crystal; symmetry; case; method; remark; result
SrF2(110) (fluorite structure) with a Ga(010) overlayer; -; -; ML-r2SCAN+rVV10; this method failed a lab check; work of separation 0.36 J/m²
SrVO3(110) (cubic perovskite structure) with a Ca(111) overlayer; -; -; ML-r2SCAN+rVV10; this method failed a lab check; work of separation 2.23 J/m²
a-SrMgO2/GaN insulator-semiconductor interface; -; -; ML-r2SCAN with hybrid band edges; "a learned potential made the glass; this method failed a lab check"; electron barrier 1.17 eV
face-centered cubic Nb; -; Mn in dilute solid solution; ML-DFT (r2SCAN); -; heat of solution from its element 0.19 eV
TeSeO2F4; C2/c; -; ML-r2SCAN+rVV10; -; formation energy -1.59 eV/atom
Y4BrCl3; C2; -; ML-hybrid DFT (HSE06); -; predicted band gap 0.30 eV
amorphous Si29.2B3.4Al3.8Y1.5O43.5N18.6; -; -; ML-DFT (r2SCAN); a learned potential made the glass; static dielectric constant 5.83
Li0.5Na0.5TaO3/YScO3 on SrSn0.75Ti0.25O3(001); -; -; an ML model of a dielectric-dependent hybrid+SOC; this method failed a lab check; hole barrier from the first layer into the second -0.02 eV
GaO; R-3m; V_O defect; ML-hybrid DFT (HSE06); further charges may be stable; transition level above valence band (0/-1) 2.49 eV
Cd4Al6O12Se; I-43m; -; ML-DFT (r2SCAN); -; predicted band gap 3.21 eV
a-Al0.6Si0.4O1.7/GaN insulator-semiconductor interface; -; -; ML-r2SCAN with hybrid band edges; "a learned potential made the glass; this method failed a lab check"; electron barrier 3.47 eV
Sc5AtC2Br10; R-3; -; ML-GW (G₀W₀@HSE06); -; predicted band gap 2.98 eV
RbVMo2O8; P-3m1; -; ML-r2SCAN+U; -; electron effective mass 6.2 m_e
TiTa3S6; Pmma; -; ML-hybrid DFT (HSE06); -; predicted band gap 0.00 eV
(110)-oriented Sr3Sc2O6 surface; I4/mmm; from the bulk band edges; ML-DFT (r2SCAN); -; ionization potential 4.20 eV
amorphous hafnium yttrium aluminum titanium oxide (Hf0.51Y0.23Al0.17Ti0.09O1.8); -; -; ML-r2SCAN with HSE06's shift; "a learned potential made the glass; this method failed a lab check"; predicted Tauc gap 4.47 eV
Ti2Cu3 on top of β-Ga2O3(100); -; -; ML-DFT (r2SCAN); -; interface energy -2.56 J/m²
amorphous Ta-Ti-B (41 at.% Ti and 7 at.% B, balance Ta); -; -; ML-DFT (r2SCAN); a learned potential made the glass; density 11.17 g/cm³
(100)-oriented Ba3Fe4O9 surface; Pnc2; -; ML-DFT (r2SCAN); -; surface energy 0.91 J/m2
amorphous Si30.9Ta5.5O40.1N23.6; -; -; ML-DFT (r2SCAN); a learned potential made the glass; static dielectric constant 7.17
(010)-oriented Cu2GaS3 surface; Pnma; -; ML-DFT (r2SCAN); -; work function 5.76 eV
Sm4Si2O7Te3; Pnma; -; ML-hybrid DFT (HSE06); 4f levels left out; predicted band gap 2.45 eV
Bi2MgO5; Pbca; Li_Mg defect; an ML model of the study of a defect (r2SCAN, against HSE06's band edges); further charges may be stable; defect's formation energy in mid-gap, under the growth that favours it 0.98 eV
crystalline V3Ti/a-SiO2; -; -; ML-DFT (r2SCAN); a learned potential made the glass; unrelaxed work of separation 3.18 J/m²
InAs/Al0.125In0.875P, coherently strained to (001)-oriented GaAs; -; -; ML-HSE06+SOC; this method failed a lab check; electron barrier from the first layer into the second 0.66 eV
NbOsS4 bilayer; -; -; ML-r2SCAN+rVV10; this method failed a lab check; work of separation 0.370 J/m²
Rh(001) on TeO2(100) (paratellurite structure); -; -; ML-r2SCAN+rVV10 with HSE06 band edges; -; electron barrier 2.22 eV
In0.375Ga0.625As0.5Sb0.5/InAs, coherently strained to (110)-oriented InAs; -; -; ML-HSE06+SOC; this method failed a lab check; electron barrier from the first layer into the second -0.35 eV
InAs0.9375P0.0625/Hg0.3125Cd0.6875Se on InP(001); -; -; ML-HSE06+SOC; this method failed a lab check; electron barrier from the first layer into the second -0.19 eV
Li2Ta4O11; R-3c; -; ML-r2SCANh; -; static dielectric constant 49.5
PbF2(110) (fluorite structure) with a Cd(0001) overlayer; -; -; ML-r2SCAN+rVV10 with HSE06 band edges; -; electron barrier 2.05 eV
(011)-oriented ScHf8RuN12 surface; C2/m; -; ML-DFT (LDA); -; work function 4.17 eV